Mg6Rh5Si in Cmmm by ML-r²SCAN -> formation energy with SOC -0.51 eV atom⁻¹
Ni₂₀B₃₉Pd₂O₆ in P1 by ML-r²SCAN+U -> imaginary dielectric function ε_2 (interband only) at 1.5 eV 18.8
InF₃ (011̄2) (R3̄c)/Co₂FeGa (100) (Fm3̄m) by ML-r²SCAN+rVV10 -> shortest interatomic distance across the interface 1.94 Å
Lu₂Ta₂B₃P₃ in C2 by ML-r²SCAN -> elastic tensor component C13 93 GPa